Estimates, from a fitted model

Columns: ML-estimated average atomic volume [Å³]; ML-estimated modulus of compression [GPa]
BCuH4IO4 = 11.43 32
Tm3Ni29Si4B10 = 10.64 200
HoIn2 = 25.0 64
Mn2Si3O9 = 11.18 90
As3Ce3O17Rb4W = 17.07 58
AuI3 = 37.5 13
Ba2CaN2 = 23.8 47
Na6S7Si2 = 22.4 27